At the ML-r²SCAN with HSE06 band edges level, a film of CrB2 on diamond(110) (remark: this method failed a lab check) shows an n-type barrier height of 4.36 eV.